Predictions of a model fitted to DFT for real and hypothetical materials (not first-principles results).

1. Zr2Ga2Al(131) surface (C2/m, #12): ML-RPBE work function Φ 4.13 eV
2. Fm-3m RbBr(100) on Immm CsS(101): ML-r²SCAN+rVV10 (remark: this method failed a lab check) separation work 0.21 J m-2
3. melt-quenched amorphous Ga-Al-Y-O-N (cation ratio Ga:Al:Y = 54:29:17, N/(N+O) = 0.2): ML-r2SCAN (remark: a learned potential made the glass) ΔE_form -2.38 eV per atom
4. SrMg3Ga11Sn3P17 (P63/mmc): ML-r2SCAN modulus of rigidity (G) 45.4 GPa
5. Ru(0001) on top of LiTaO3(10−10): ML-r²SCAN+rVV10 with HSE06 band edges n-type Schottky barrier 1.59 eV
6. Ca16Mg7MoBi16 (P1, #1): ML-r²SCAN+rVV10 compression modulus 35.4 GPa
7. NaRbHfF6 (C2): ML-r2SCAN electron effective mass 0.64 mₑ
8. amorphous B55Y32P13 oxide: ML-r²SCAN+rVV10 (remark: a learned potential made the glass) modulus of elasticity in tension 72 GPa